Estimates, from a fitted model

Columns: ML-estimated direct band gap [electron-volts]; ML-estimated shear modulus [GPa]; ML-estimated average volume per atom [Å³]; ML-estimated Debye temperature [kelvin]; ML-estimated fundamental gap [electronvolts]
Al0.93Ga0.07As: 2.31 42.4 22.6 384 2.2
Na0.6Rb1.4GeS3 (C2/m): 3.44 9.4 28.3 194 3.1
Na2ZrO3: 5.64 56 12.64 528 5.6
YAg2Br5 (yttrium silver bromide): 3.56 8.1 28.6 136 3.3
Pb0.32Sr0.68Zr0.995Ru0.005O3: 4.24 83 13.92 490 3.9
OSSn: 3.02 37.3 17.79 314 2.4
Te0.51Se0.49: 0.98 14.4 29.4 156 1.0
SrHf(NbO4)2 (C2/m): 4.51 57 13.45 403 4.0
Y3MgF11 (yttrium magnesium fluoride): 10.80 46.7 12.39 442 10.2
(SH3NH3)3Bi2I9: 2.33 6.2 20.0 141 1.6
Sr4Hf3Sn2As8 (strontium hafnium tin arsenide): 0.65 35.6 25.5 245 0.55
Ga2O5Zn2: 3.81 59 11.08 474 3.8
FeBr (iron bromide): 2.30 11.3 22.2 165 2.6
Ca2V3FeN7 (calcium vanadium iron nitride): 1.40 61 12.29 497 0.80
B3P3Ir: 1.89 130 11.87 616 1.7
KMg4As3O12: 6.01 49.3 12.43 519 5.2
CuSi3Pb6S13: 2.10 16.7 23.7 199 1.7
Ba2HfSe4 (barium hafnium selenide): 1.13 25.9 30.5 210 1.3
Ir3S2I4O18: 2.07 20.4 15.10 221 2.1
K4PdSb2Br12: 1.97 7.1 33.6 139 1.7
Cr0.6V1.4N3 (chromium vanadium nitride): 0.97 85 10.34 597 0.56
LaMoN3 (lanthanum molybdenum nitride): 1.91 74 12.87 432 1.1
Ba2FeVO6 (barium iron vanadium oxide): 2.35 47.8 14.53 383 1.8
MoRe0.005S1.995 (molybdenum rhenium sulfide): 1.83 39.4 17.66 306 1.8